Approximate values: calculated results with some random noise added.

Modelling Cd migration by the vacancy mechanism in CaF2 (Fm-3m, fluorite-type, on Ca's site, paired with a vacancy of Ca, charge -2) with approximate r2SCAN, one finds that the 3D migration barrier is 1.82 eV.
Q: What is the approximate r2SCAN E$_m$ along [0 0 1] for $\mathrm{Ge_{i}}$ diffusion in zircon-type ZrSiO$_4$ (I4$_1$/amd, neutral)? A: about 0.5 eV.
For $\mathrm{He_{i}}$ diffusion in ordered crystalline InGaZnO$_4$ (P2/m, neutral), the E$_m$ along [0 1 0] at the approximate r2SCAN level of theory is 1.1 eV.
System: Cu migration by the interstitial mechanism in GeO2 (P3121, α-quartz, charge +1); functional: approximate HSE06; E$_m$ along [0 0 1]: about 0.34 eV.
